Rough figures, taken from calculations and perturbed at random.

With approximate HSE06, the pairing energy (isolated defects minus complex) for neutral defects for a Si-on-Y substitution neighboring a Si-on-Y substitution (SiY–SiY) in cubic Y2O3 (Ia-3, #206) (remark: the host may rearrange around Si_Y–Si_Y(0)) is about 1.60 eV.
For a HfSi contact to Si(100), with segregated Te (remark: this method failed its lab check), the hole barrier height expected from approximate r²SCAN with HSE06 band edges is 0.69 eV.
For a system consisting of the GaSb–InGaSb (In fraction 0.25) heterointerface on GaSb(001), the approximate HSE06+SOC VBO (first layer − the second layer) is -0.19 eV.
Note that the approximate r2SCAN partition energy in Si0.5Ge0.5 relative to Si for Pb in place of Ge or Si at the interface of Si0.5Ge0.5 on Si(110) (1.19×10¹⁴ per cm²) (remark: the alloy is an ordered stand-in) is 0.0 eV.
Here the highest solute-jump saddle-point energy Esp for diffusion of O-site F via O vacancies in anatase TiO2 (I41/amd, #141, charge state +3) (remark: The guest and the vacancy have formal charges of one sign, so they may repel, and be kept together only by the definition; The lowest form's or the saddle's largest moves, in the smaller cell and then in HSE06, add up to over 0.8 Å, so HSE06's value is less sure) is given by approximate r2SCAN as 0.5 eV.
The approximate r2SCAN value of the Em (3D) for Ge migration by the interstitial mechanism in In2O3 (Ia-3, bixbyite, charge +4) (remark: r2SCAN's barrier changed by -0.67 eV from the smaller supercell to the larger, so it may not be converged in the cell's size) is 0.98 eV.
Modelling a C-on-O substitution neighboring a C-on-O substitution (CO–CO) in ordered Hf0.5Zr0.5O2 (Pc, #7, an ordered alloy) (remark: a level of C_O–C_O may be missing) with approximate PBE0, one finds that the pairing energy (isolated defects minus complex) for C(O)²⁻ + C(O)⁰ -> (C(O)-C(O))²⁻ is 2.79 eV.
Checked the approximate r²SCAN (Ansatz, on VASP's structure, k points: 4) change in electron Schottky barrier height for As for Si in the film (site 1, with 4 Ti and 1 Si as neighbours) at a contact of amorphous Ti0.50Si0.50 on Si, sample 1 and got about 0.12 eV.
With approximate r2SCAN, the metastable (0/−) CTL above the VBM for a La-on-Zr substitution neighboring an Y-on-Zr substitution (LaZr–YZr) in ordered Hf0.5Zr0.5O2 (Pc, #7, an ordered alloy) is about 0.4 eV.
In this work, the ΔE (substituting for Ga in In0.5Ga0.5As atomic layer 2, relative to the main interface site) for an interfacial Zn impurity occupying the Al, Ga or In site in the In0.5Al0.5As-on-In0.5Ga0.5As(001) heterostructure (1.44×10¹⁴ per cm²) at the approximate HSE06 level is about 0.03 eV.
